# Properties predicted by machine learning

[ML-r2SCAN+rVV10 with HSE06 band edges] PtCoO2(11-20) contact on SnS2(0001) (remark: this method failed a lab check): n-type SBH = 0.40 eV
[ML-r2SCAN+rVV10 with HSE06 band edges] Fe(100) contact on AlSb(100) (remark: this method failed a lab check): n-type SBH = 1.15 eV
[ML-r2SCAN+rVV10 with HSE06 band edges] In(101) contact on RbNdO2(0001) (remark: this method failed a lab check; 4f levels left out): n-type SBH = 4.10 eV
[ML-r2SCAN+rVV10 with HSE06 band edges] TiC(100) contact on BaSrTi2O6(100) [perovskite (110)] (remark: this method failed a lab check): n-type SBH = 0.24 eV
[ML-r2SCAN+rVV10 with HSE06 band edges] C2/m CuAl(001) on P63/mmc BN(0001) (remark: this method failed a lab check): n-type SBH = 2.38 eV
[ML-r2SCAN+rVV10 with HSE06 band edges] Hf5Si3(0001) contact on SrTiO3(110) (remark: this method failed a lab check): n-type SBH = 0.08 eV
[ML-r2SCAN+rVV10 with HSE06 band edges] Fm-3m TbAs(100) on I4/mmm Ba3In2O6(001) (remark: this method failed a lab check; 4f levels left out): n-type SBH = -0.31 eV
[ML-r2SCAN+rVV10 with HSE06 band edges] Im-3m Nb(110) on P-3m1 Ge2As2Te5(0001) (remark: this method failed a lab check): n-type SBH = 0.02 eV
[ML-r2SCAN+rVV10 with HSE06 band edges] tetragonal MoO2(100) contact on CdO(100) (remark: this method failed a lab check): n-type SBH = -0.20 eV
[ML-r2SCAN+rVV10 with HSE06 band edges] TaP(101) contact on cubic C(110), lattice match 3 (remark: this method failed a lab check): n-type SBH = 4.18 eV
[ML-r2SCAN+rVV10 with HSE06 band edges] Fm-3m CoSi2(110) on P63mc InN(10-10) (remark: this method failed a lab check): n-type SBH = -0.68 eV
[ML-r2SCAN+rVV10 with HSE06 band edges] β-W(100) contact on WO3(001) (remark: this method failed a lab check): n-type SBH = -0.88 eV